Estimates from a network trained on simulations for materials that may not exist (not first-principles results)

- PdNi9Al2 [P4/mmm]: ML-r2SCAN density of states at the Fermi energy 0.78 per eV per atom
- HfH2 [Fm-3m]: ML-r2SCAN density of states at the Fermi energy 0.218 per eV per atom
- V6InAs [P4/nmm]: ML-r2SCAN density of states at the Fermi energy 0.83 per eV per atom
- Ti4RhGe2S [P-6m2]: ML-r2SCAN density of states at the Fermi energy 0.691 per eV per atom